A fitted model's guesses for real and hypothetical materials (not first-principles results).

crystal  symmetry  functional  result
Al2SrC2  P-3m1  ML-hybrid DFT (HSE06)  estimated least direct gap 2.15 eV
CuZnPdF6  C2/c  ML-r2SCAN+U  vibrational free energy (600 K) -98 meV/atom
Ga3PtZn2  P6_3/mmc  ML-DFT (r2SCAN)  least unscreened plasma energy over polarisations 5.30 eV
InPd6Sb2  P-62m  ML-DFT (r2SCAN)  interband ε2 (3 eV) 9.5
Ba3As4O13  P-1  ML-DFT (r2SCAN)  Young's modulus 56 GPa
Sc7YO12  P-1  ML-r2SCAN+SOC  valence spin splitting 0.00 meV
YZn4Au2  Cmmm  ML-DFT (r2SCAN)  interband ε2 (0.5 eV) 66
AlAuAg2Se4  I-42m  ML-DFT (r2SCAN)  absorption of a small sphere in water (400 to 700 nm) 9.3 μm²/μm³